Approximate values: calculated results with some random noise added.

The table lists the approximate r2SCAN E(+4/+2) - E_VBM for the Se_P–V_P complex in InP (indium monophosphide) (remark: at or just beyond a band edge in HSE06) as -0.90 eV.
Note that the approximate r2SCAN E(+4/+3) - E_VBM for the C_Al–C_O complex in corundum (aluminum(III) oxide) (remark: the host may rearrange around C_Al–C_O(+4); a level of C_Al–C_O may be missing) is about 0.65 eV.
For C on O's site next to Ge on Al's site in alpha-Al2O3 (R-3c), the approximate PBE0 E(+1/0) - E_VBM is about 2.8 eV.
Method: approximate r2SCAN; property: E(+2/0) - E_VBM; structure: Bi on Ge's site next to Bi on Ge's site in diamond-cubic Ge (Fd-3m); value: about 0.32 eV.
What does approximate HSE06 give for the E(+1/-1) - E_VBM of the Ca_Zr–Nb_Zr complex in m-zirconium(IV) oxide (remark: the host may rearrange around Ca_Zr–Nb_Zr(+1))? about 0.80 eV.
The short answer is that the approximate HSE06 E(+1/0) - E_VBM for the Al_Hf–Si_Hf complex in ferroelectric orthorhombic hafnium(IV) oxide (remark: the host may rearrange around Al_Hf–Si_Hf(+1)) is about 0.7 eV.
The approximate r2SCAN result for the E(+1/0) - E_VBM of the S_Si–V_Si complex in Si (elemental silicon) is -0.11 eV.
